compound	symmetry	theory	remark	estimated minimum vertical gap between the valence and conduction bands [eV]
Sm₂Gd₂Cu₂SiO₁₀	P3	ML-r2SCAN+U	4f levels left out	2.11